Neural-network predictions for possibly hypothetical materials.

1. V2B3–O-terminated diamond (001) interface: ML-r2SCAN interface energy -2.38 J/m²
2. ScAl3–InAlAs2 (001) interface: ML-r2SCAN interface energy 0.45 J/m²